Machine-learning estimates, not calculations

Calculations on ZrTe3(10-1) [P21/m]/Ta2AlC(0001) [P63/mmc] with estimated r²SCAN+rVV10 yield an interface separation energy of 2.77 J m⁻².
With estimated r²SCAN+rVV10, we obtain for LuIr2(111) [Fd-3m]/Co(10-11) [P63/mmc] an interface separation energy of 4.11 J m⁻².
Calculations on TiNiSn(110) [F-43m]/Bi2O2Te(103) [I4/mmm] with estimated r²SCAN+rVV10 yield an interface separation energy of 1.86 J m⁻².
Calculations on In(101) on LaInO3(001) (orthorhombic perovskite structure) with estimated r²SCAN+rVV10 (remark: this method failed a lab check: a work of adhesion's change between two substrates) yield a work of interfacial separation per unit area of 0.9 J m⁻².
With estimated r²SCAN+rVV10, we obtain for NbP(001) [I41md]/NdSe(100) [Fm-3m] an interface separation energy of 2.3 J m⁻².
With estimated r²SCAN+rVV10, we obtain for Nb6C5(11-1) [C2/m]/MgB2(0001) [P6/mmm] an interface separation energy of 4.35 J m⁻².
Calculations on Bi3Se4(0001) [R-3m]/TiAl(101) [P4/mmm] with estimated r²SCAN+rVV10 yield an interface separation energy of 2.08 J m⁻².
With estimated r²SCAN+rVV10, we obtain for MoS2(0001) [P63/mmc]/BaPdS2(110) [Cmcm] an interface separation energy of 0.4 J m⁻².